Calculated results with some random noise added

tetragonal SrTiO3 [I4/mcm], vacancy of O next to interstitial H
functional: approximate HSE06
remark: sensitive to the host's soft mode; the perfect host can distort, which the reference lacks; the atom fills the vacancy
binding energy (positive if they attract) (Fermi level at the conduction band's bottom): 2.19 eV

diamond (C), C(i)-C(i) complex
functional: approximate HSE06
binding energy (positive if they attract) (Fermi level at the valence band's top): 5.41 eV

alpha-Al2O3, Zr(Al)-Cl(O) complex
functional: approximate HSE06
binding energy (positive if they attract) (between neutral defects): 1.28 eV

baddeleyite-type HfO2, Li(i)-Ca(Hf) complex
functional: approximate HSE06
remark: the host may rearrange around Ca_Hf(0)
binding energy (positive if they attract) (between neutral defects): 4.38 eV

wurtzite AlN [P63mc], Ga on Al's site next to Hf on Al's site
functional: approximate HSE06
binding energy (positive if they attract) (Ga_Al(0) + Hf_Al(-1) → Ga_Al–Hf_Al(-1)): 0.54 eV

4H-SiC [P63mc, No. 186], H(i)-Mg(Si) complex
functional: approximate HSE06
binding energy (positive if they attract) (between neutral defects): 3.02 eV

2H-MoS2, Se(S)-Cl(S) complex
functional: approximate HSE06
binding energy (positive if they attract) (Cl_S(+1) + Se_S(0) → Cl_S–Se_S(+1)): -0.27 eV

GaAs, Va(Ga)-As(Ga) complex
functional: approximate HSE06
remark: As_Ga–v_Ga can rearrange into a lower defect; v_Ga can rearrange into a lower defect
binding energy (positive if they attract) (As_Ga(+2) + v_Ga(-2) → As_Ga–v_Ga(0)): 1.1 eV

Si, C(i)-S(Si) complex
functional: approximate HSE06
remark: S_Si–C_i can rearrange into a lower defect
binding energy (positive if they attract) (S_Si(+1) + C_i(0) → S_Si–C_i(+1)): 2.43 eV

InGaZnO4 [P2/m], Li on Zn's site next to Sn on Ga's site, an ordered alloy
functional: approximate HSE06
binding energy (positive if they attract) (Fermi level at the conduction band's bottom): 1 eV

low quartz (SiO2), K(i)-Sn(Si) complex
functional: approximate HSE06
binding energy (positive if they attract) (Sn_Si(0) + K_i(+1) → Sn_Si–K_i(+1)): 0.15 eV

wurtzite ZnO [P63mc], In on Zn's site next to a vacancy of O
functional: approximate HSE06
binding energy (positive if they attract) (In_Zn(+1) + v_O(+2) → In_Zn–v_O(+3)): -1.03 eV

rutile TiO2, Nb(Ti)-Al(Ti) complex
functional: approximate HSE06
remark: sensitive to the host's soft mode
binding energy (positive if they attract) (Fermi level at the host's own trapped electron's level): 0.13 eV

m-ZrO2, Va(Zr)-Va(O) complex
functional: approximate HSE06
remark: the host may rearrange around v_O–v_Zr(+1); the host may rearrange around v_Zr(-1); v_Zr can rearrange into a lower defect
binding energy (positive if they attract) (v_O(+2) + v_Zr(-1) → v_O–v_Zr(+1)): 1.41 eV

GaN, Mg(Ga)-C(N) complex
functional: approximate HSE06
binding energy (positive if they attract) (C_N(0) + Mg_Ga(-1) → C_N–Mg_Ga(-1)): 0.35 eV

rutile SnO2 [P42/mnm, No. 136], H(i)-F(O) complex
functional: approximate HSE06
binding energy (positive if they attract) (F_O(+1) + H_i(+1) → F_O–H_i(+2)): -0.17 eV

hexagonal La2O3 [P-3m1, No. 164], O(i)-H(i) complex
functional: approximate HSE06
remark: the host may rearrange around H_i–O_i(-3); H_i–O_i(-3) may not be converged
binding energy (positive if they attract) (H_i(-1) + O_i(-2) → H_i–O_i(-3)): 0.04 eV

HfSiO4 [I41/amd], La on Hf's site next to Y on Hf's site
functional: approximate HSE06
remark: a lower state of La_Hf–Y_Hf(+1) may be missing
binding energy (positive if they attract) (La_Hf(+1) + Y_Hf(0) → La_Hf–Y_Hf(+1)): 0.01 eV

Ge, H(i)-H(i) complex
functional: approximate HSE06
binding energy (positive if they attract) (Fermi level at mid-gap): 1.92 eV

InP, Cd(In)-C(P) complex
functional: approximate HSE06
remark: C_P–Cd_In can rearrange into a lower defect
binding energy (positive if they attract) (C_P(-1) + Cd_In(-1) + h⁺ → C_P–Cd_In(-1)): 0.04 eV

MgO [Fm-3m], N on O's site next to interstitial H
functional: approximate HSE06
binding energy (positive if they attract) (Fermi level at mid-gap): 2.77 eV

alpha-quartz GeO2 [P3121, No. 152], Si(Ge)-F(O) complex
functional: approximate HSE06
binding energy (positive if they attract) (between neutral defects): 0.52 eV

AlAs, Va(Al)-O(As) complex
functional: approximate HSE06
remark: v_Al can rearrange into a lower defect
binding energy (positive if they attract) (O_As(+1) + v_Al(0) → O_As–v_Al(+1)): 1.54 eV

cubic Y2O3 [Ia-3], Ca on Y's site next to Hf on Y's site
functional: approximate HSE06
binding energy (positive if they attract) (Fermi level at the conduction band's bottom): 0 eV